Properties predicted by machine learning for possibly hypothetical materials (not simulated directly)

Formula; Theory; Unrelaxed W_sep [J/m²]
monolayer InSe on Mo(110); ML-r2SCAN+rVV10; 4.13
1L SnSe₂ in contact with CuZn(110); ML-r2SCAN+rVV10; 3.77
1L GaTe in contact with RuAl(110); ML-r2SCAN+rVV10; 1.36
1L Bi₂Te₃ in contact with TiSe₂; ML-r2SCAN+rVV10; 0.25
1L MoS₂ in contact with NiTe₂; ML-r2SCAN+rVV10; 0.30
1L MoSSe (Se side down) in contact with MoSi₂(110); ML-r2SCAN+rVV10; 0.77
1L WSSe (Se side down) in contact with ZrSiTe; ML-r2SCAN+rVV10; 0.29
1L GeS in contact with ZrSiTe; ML-r2SCAN+rVV10; 0.29
1L MoSSe (Se side down) in contact with VTe₂; ML-r2SCAN+rVV10; 0.30
1L HfSe₂ in contact with PtTe₂; ML-r2SCAN+rVV10; 0.26
1L Sb₂Te₃ in contact with PdTe₂; ML-r2SCAN+rVV10; 0.32
1L SnS₂ in contact with Re(0001); ML-r2SCAN+rVV10; 6.51
monolayer PtS2 on Mg(0001); ML-r2SCAN+rVV10; 2.00
1L α-In₂Se₃ (tetrahedral In down) in contact with W(100); ML-r2SCAN+rVV10; 5.56
1L arsenene in contact with Mo(111); ML-r2SCAN+rVV10; 4.41
1L Bi₂Te₃ in contact with graphite; ML-r2SCAN+rVV10; 0.26
1L MoSe₂ in contact with Ta₂Se; ML-r2SCAN+rVV10; 0.35
1L PtSe₂ in contact with As(011̄2); ML-r2SCAN+rVV10; 0.37
1L ZrSe₃ in contact with ZrSiS; ML-r2SCAN+rVV10; 0.36
1L α-In₂Se₃ (octahedral In down) in contact with PdBi₂; ML-r2SCAN+rVV10; 0.49
1L ZrNCl in contact with Ir(110); ML-r2SCAN+rVV10; 0.64
1L PtS₂ in contact with Ru(101̄1); ML-r2SCAN+rVV10; 2.52
1L GaSe in contact with Ir(111); ML-r2SCAN+rVV10; 0.88
monolayer h-BN on TiSe2; ML-r2SCAN+rVV10; 0.26